We used a machine-learned model to estimate what the named method would give for every value below; these are not calculations or measurements. Some random noise has been added.

The ML-HSE06 hybrid DFT binding energy of the complex for neutral defects (energy released on pairing) for As on Si's site next to interstitial Cr in 3C-SiC (F-43m) is 0.4 eV.
At the ML-HSE06 hybrid DFT level, the trap binding energy (last interstitial only, all species neutral, positive if trapped) for the Sn3V cluster in diamond-cubic Ge (Fd-3m) after capturing a single nickel interstitial is 1.7 eV.
ML-HSE06 hybrid DFT | a Li–Li defect pair (Liᵢ–Liᵢ) in diamond-cubic germanium (Fd3̄m) | binding energy (positive if they attract) (between neutral defects) | about 1.1 eV
Question: For a single selenium atom replacing Si sitting between the Ta2Co film and the Si(111) surface (remark: an idealized interface), what is the segregation energy (negative when the best interface site is more stable than a site inside the semiconductor) in ML-r2SCAN meta-GGA? Answer: -2.50 eV.
When the interface between Sb(0001) and baddeleyite-type HfO2(-111) containing a sheet density of 1.1e15 chlorine atoms per cm² (remark: not checked against measurements) is treated with ML-r2SCAN meta-GGA, the work of separation (relaxed separated slabs minus the joined interface, per unit area, with the impurity on its preferred side) is about 0.0 J/m².
The short answer is that the ML-HSE06 hybrid DFT E_bind (energy cost of separating the pair) for neutral pair from neutral constituents for a nearest-neighbor Ni_Zn–V_Zn pair in ZnTe (No. 216) is about 1.6 eV.
With exchange and correlation described by ML-r2SCAN+rVV10, the relaxed interfacial work of separation for Ir(111) bonded to VN(001) with chlorine impurities at 8.7e14 cm⁻² in between (remark: this method has passed no lab check, and failed one on pairs that react) is 1.1 J/m².
Question: For Sr(111) in contact with Al-terminated V2AlC(0001) across an interface containing chromium at an areal density of 13.1 nm^-2 (remark: this method has passed no lab check, and failed one on pairs that react), what is the work of separation (relaxed, with the impurity staying on whichever surface gives the lower energy) in ML-r2SCAN+rVV10? Answer: 1.7 J/m².
For the binding energy of the complex (positive if bound) for neutral pair from neutral constituents of a vacancy of Ge next to Au on Si's site in zinc-blende SiGe (F-43m, an ordered alloy), ML-HSE06 hybrid DFT yields 1.7 eV.
Turning to the vacancy–Ta complex (V_Zn–Ta_Zn) in zinc-blende ZnSe, the ML-HSE06 hybrid DFT binding energy (positive if they attract) (between neutral defects) amounts to 3.4 eV.
Note on a single arsenic atom replacing Si in the interfacial region of ScZn (relaxed from COD 1527719)/Si(001) (remark: an idealized interface): dopant segregation energy with ML-r2SCAN meta-GGA is -0.69 eV.
Within the ML-r2SCAN+rVV10 approximation, the relaxed interfacial work of separation for a layer of Li(110) on a substrate of Ta2C(0001) with 0.85 ML of nitrogen sandwiched between them (remark: this method has passed no lab check, and failed one on pairs that react) takes the value 3.90 J/m².
ML-HSE06 hybrid DFT binding energy Eb (positive means attraction) for neutral pair from neutral constituents for a bismuth–cadmium defect pair (BiSi–CdSi) in diamond cubic Si: 1.8 eV.
We consider Ga-site Cr neighboring Ga-site vanadium in GaN, for which the ML-HSE06 hybrid DFT binding energy (positive if they attract) (between neutral defects) is 0.6 eV.
